Machine-learning estimates, not calculations

ScPt3(100) on a LaRu2(111) substrate by estimated r²SCAN+rVV10 => ideal work of separation 3.45 J/m2
PrH2(111) on a NbTe4(100) substrate by estimated r²SCAN+rVV10 => ideal work of separation 1.25 J/m2
B-terminated aluminium diboride-structured NbB2(0001)/K(110) interface by estimated r²SCAN+rVV10 (remark: this method has passed no lab check, and failed one on pairs that react) => ideal work of separation 1.54 J/m2
Ni3S2(01-12) on a Cu3NbSe4(110) substrate by estimated r²SCAN+rVV10 (remark: this method failed a lab check: work of separation) => ideal work of separation 1.3 J/m2
P-421c Pd4S(100) on P21/c Pd7Se2(10-1) by estimated r²SCAN+rVV10 => ideal work of separation 2.92 J/m2
Fd-3m LiZn(111) on P-3m1 Sb2Te(0001) by estimated r²SCAN+rVV10 => ideal work of separation 1.05 J/m2
anti-CdI2-structured Ta2C(0001)/Y(0001) interface by estimated r²SCAN+rVV10 (remark: this method has passed no lab check, and failed one on pairs that react) => ideal work of separation 3.38 J/m2
KNdTe2(0001) on a CdTe(111)A substrate by estimated r²SCAN+rVV10 => ideal work of separation 0.4 J/m2
WC(11-20) on an YAg(100) substrate by estimated r²SCAN+rVV10 => ideal work of separation 3.76 J/m2
PtSe2(0001) on a LaOS(111) substrate by estimated r²SCAN+rVV10 (remark: this method failed a lab check: work of separation) => ideal work of separation 0.5 J/m2
ScSb(100) on a Zr5Te4(110) substrate by estimated r²SCAN+rVV10 => ideal work of separation 0.81 J/m2
PdCoO2(01-15) on a ZnO(10-10) substrate by estimated r²SCAN+rVV10 (remark: this method failed a lab check: work of separation) => ideal work of separation 1.61 J/m2
Pm-3m HfRu(110) on Ia-3 Pr2O3(110) by estimated r²SCAN+rVV10 (remark: this method failed a lab check: work of separation) => ideal work of separation 1.89 J/m2
LaZn(110) on a bcc W(100) substrate by estimated r²SCAN+rVV10 => ideal work of separation 3.88 J/m2
δ-NbN(100) on a NdHg(100) substrate by estimated r²SCAN+rVV10 => ideal work of separation 2.06 J/m2
Pnma Pt2Ge3(001) on I4/mcm Hf2Si(101) by estimated r²SCAN+rVV10 => ideal work of separation 3.38 J/m2